Machine-learning estimates, not calculations

compound  theory  remark  result
Pnma Pt3Ge2(101) on P63/mcm Sc5Ge3(0001)  estimated r2SCAN+rVV10  -  interface separation energy 3.4 J/m^2
film of Xe (100) [Fm-3m] on InGaSb₂ (100) [P-4m2] [zincblende (110)]  estimated r2SCAN+rVV10  -  interface separation energy 0.2 J/m^2
film of IrGe₄ (10-11) [P3₁21] on TaP (101) [I4₁md]  estimated r2SCAN+rVV10  -  interface separation energy 2.6 J/m^2
I41/amd Sn(101) on P-6m2 MoP(0001)  estimated r2SCAN+rVV10  -  interface separation energy 4 J/m^2
Cmce Ga(100) on R-3m RbLaO2(0001)  estimated r2SCAN+rVV10  this method failed a lab check: work of separation  interface separation energy 0.4 J/m^2
film of In₂Si₂O₇ (110) [C2/m] on BaH₂ (100) [Pnma]  estimated r2SCAN+rVV10  -  interface separation energy 1.7 J/m^2
film of Ta₂Ni (110) [I4/mcm] on BaNbO₃ (110) [Pm-3m]  estimated r2SCAN+rVV10  -  interface separation energy 2.8 J/m^2
film of Pd₂Ge (10-10) [P-62m] on W (110) [Pm-3n]  estimated r2SCAN+rVV10  -  interface separation energy 4.2 J/m^2
film of Gd₂BiO₂ (103) [I4/mmm] on NiAl (110) [Pm-3m]  estimated r2SCAN+rVV10  -  interface separation energy 1.4 J/m^2
film of Ru₇B₃ (10-10) [P6₃mc] on CuBSe₂ (110) [I-42d]  estimated r2SCAN+rVV10  this method failed a lab check: work of separation  interface separation energy 2.3 J/m^2
Ti (0001)/LaPO₄ (010) interface  estimated r2SCAN+rVV10  this method failed a lab check: a work of adhesion's change between two substrates  work of interfacial separation per unit area 1.2 J/m^2
film of LaGa₂ (10-12) [P6/mmm] on PdCu₃ (110) [Pm-3m]  estimated r2SCAN+rVV10  -  interface separation energy 3 J/m^2